ML estimates for real and hypothetical materials (not calculations):

With ML-r²SCAN, we obtain for a neutral vacant Ge site in La3Rh4Ge4 (space group Immm, #71) (Ge-rich growth conditions) a formation energy of 2.46 eV.
Calculations on a neutral vacant N site in CaMg2B30C6N24 (space group P-3, #147) (N-rich growth conditions) with ML-r²SCAN yield a formation energy of 7.08 eV.
With ML-r²SCAN+rVV10, we obtain for a neutral Se vacancy in AgMgInSe3 (space group P-4) (Se-rich) a formation energy of 2.43 eV.
Calculations on a neutral vacant Sc site in ScTi2In5 (space group I4/mmm, #139) (Sc-rich growth conditions) with ML-r²SCAN yield a formation energy of 1.77 eV.
Calculations on a neutral vacant B site in Ge4BN (space group P-42m, #111) (B-rich growth conditions) with ML-r²SCAN yield a formation energy of 1.79 eV.
Calculations on a neutral vacant Te site in InSn2Te4 (space group R-3m, #166) (Te-rich growth conditions) with ML-r²SCAN+rVV10 yield a formation energy of 1.21 eV.
With ML-r²SCAN+rVV10, we obtain for a neutral Li vacancy in LiTa2TiSe6 (space group P-3m1) (Li-rich) a formation energy of 1.92 eV.
With ML-r²SCAN+rVV10, we obtain for a neutral vacant Te site in MgBeZn2Te4 (space group I-4, #82) (Te-rich growth conditions) a formation energy of 3.56 eV.
Calculations on a neutral Pd vacancy in SmPd5Au4 (space group Cmmm) (Pd-rich) with ML-r²SCAN yield a formation energy of 0.86 eV.
With ML-r²SCAN, we obtain for a neutral vacant Co site in NiCo2Se4 (space group Fd-3m, #227) (Co-rich growth conditions) a formation energy of 1.88 eV.
Calculations on a neutral vacant O site in CsNbBAsO6 (space group Pna21, #33) (O-rich growth conditions) with ML-r²SCAN yield a formation energy of 3.88 eV.
Calculations on a neutral vacant Te site in Sr4SnTe2 (space group I-42d, #122) (Te-rich growth conditions) with ML-r²SCAN+rVV10 yield a formation energy of 4.56 eV.
With ML-r²SCAN, we obtain for a neutral vacant Fe site in Zr3Fe (space group Pm-3n, #223) (Fe-rich growth conditions) a formation energy of 1.51 eV.
With ML-r²SCAN+rVV10, we obtain for a neutral vacant S site in Zn13InAsS13 (space group R3, #146) (S-rich growth conditions) a formation energy of 3.31 eV.
With ML-r²SCAN+U, we obtain for a neutral vacant S site in MnSiS3 (space group C2/c, #15) (S-rich growth conditions) a formation energy of 2.54 eV.
With ML-r²SCAN, we obtain for a neutral vacant Si site in IrSi2 (space group Cmcm, #63) (Si-rich growth conditions) a formation energy of 1.20 eV.
With ML-r²SCAN, we obtain for a neutral vacant F site in Cs5S2F (space group C2/c, #15) (F-rich growth conditions) a formation energy of 6.01 eV.
Calculations on a neutral vacant Y site in EuYPt6La4 (space group Pmmm, #47) (Y-rich growth conditions) with ML-r²SCAN yield a formation energy of 3.23 eV.
With ML-r²SCAN, we obtain for a neutral vacant Ti site in TiFePt2 (space group P4/mmm, #123) (Ti-rich growth conditions) a formation energy of 3.08 eV.
With ML-r²SCAN, we obtain for a neutral vacant Te site in MgBe2Te3 (space group Cc, #9) (Te-rich growth conditions) a formation energy of 3.94 eV.
Calculations on a neutral vacant Er site in Er2HfS5 (space group C2/m, #12) (Er-rich growth conditions) with ML-r²SCAN+rVV10 yield a formation energy of 8.83 eV.
With ML-r²SCAN, we obtain for a neutral vacant Al site in TiAl8C7 (space group R-3m, #166) (Al-rich growth conditions) a formation energy of 3.81 eV.
With ML-r²SCAN, we obtain for a neutral vacant Cd site in BaCd3O4 (space group Pmn21, #31) (Cd-rich growth conditions) a formation energy of 4.84 eV.
Calculations on a neutral vacant S site in Ca4SiGeTe4S4 (space group Fddd, #70) (S-rich growth conditions) with ML-r²SCAN+rVV10 yield a formation energy of 2.21 eV.